Estimates, from a fitted model

Columns: ML-estimated highest phonon frequency [cm^-1]; ML-estimated volume per atom V₀ [Å³]; ML-estimated hardness [HV]; ML-estimated modulus of rigidity [GPa]
Ti6Fe2B: 484, 14.18, 1100, 81
In0.2781Ga0.6489Te: 239, 29.7, 120, 16.4
Rb3BrCl2: 129, 37.3, 10, 7.4
Ho3Al6Zn3GaS18: 493, 20.8, 450, 29.4
ZnPb2WO6: 819, 13.22, 500, 45.4
NaTm12K5Te4Br2: 186, 31.7, 150, 18.3
AgTe2Br: 168, 30.1, 80, 9.2
Sr2ZnGa4WO12: 893, 13.16, 755, 44.6